MgBaO$_{2}$ (space group Pnma, No. 62), at 300 K
functional: ML-r2SCAN
κ$_{lat}$ without phonon-isotope scattering: 4.9 W/(m·K)

MgB$_{2}$C$_{2}$ (space group Cmce, No. 64), temperature: 300
functional: ML-r2SCAN
lattice contribution to the thermal conductivity at 300 K (directional average, single isotope per element, r2SCAN + BTE): 32.1 W/(m·K)

VAl$_{2}$S$_{4}$ (space group Cm, No. 8), at 300 K
functional: ML-r2SCAN
κ$_{lat}$ without phonon-isotope scattering: 11.4 W/(m·K)

GaScZnO$_{4}$ (space group Imma, No. 74), at 300 K
functional: ML-r2SCAN
κ$_{lat}$ without phonon-isotope scattering: 14.5 W/(m·K)

InI$_{2}$Br (space group C2/m, No. 12), at 300 K
functional: ML-r²SCAN+rVV10
κ$_{lat}$ without phonon-isotope scattering: 0.90 W/(m·K)

Lu9Sc6I5O20 (space group Pbcn), temperature: 300
functional: ML-r2SCAN
lattice contribution to the thermal conductivity at 300 K (directional average, single isotope per element, r2SCAN + BTE): 2.99 W/(m·K)

PdK$_{2}$P$_{2}$S$_{6}$ (space group Pnma, No. 62), temperature: 300
functional: ML-r2SCAN
lattice contribution to the thermal conductivity at 300 K (directional average, single isotope per element, r2SCAN + BTE): 0.57 W/(m·K)

HfAl$_{2}$CaO$_{6}$ (space group P4/mmm, No. 123), temperature: 300
functional: ML-r2SCAN
lattice contribution to the thermal conductivity at 300 K (directional average, single isotope per element, r2SCAN + BTE): 8.5 W/(m·K)

In$_{2}$Al$_{2}$Te$_{3}$S$_{3}$ (space group Pnma, No. 62)
functional: ML-r²SCAN+rVV10
lattice contribution to the thermal conductivity at 300 K (directional average, single isotope per element, r2SCAN + BTE): 1.84 W/(m·K)

V$_{2}$O$_{11}$Se$_{2}$ (space group C2/c, No. 15), at 300 K
functional: ML-r2SCAN
κ$_{lat}$ without phonon-isotope scattering: 2.85 W/(m·K)

Pb$_{2}$Zr$_{4}$RaBaO$_{12}$ (space group P2$_{1}$/m, No. 11), at 300 K
functional: ML-r2SCAN
κ$_{lat}$ without phonon-isotope scattering: 1.66 W/(m·K)

Ga$_{5}$In$_{3}$Tl$_{2}$O$_{15}$ (space group P2/c, No. 13)
functional: ML-r2SCAN
lattice contribution to the thermal conductivity at 300 K (directional average, single isotope per element, r2SCAN + BTE): 4.4 W/(m·K)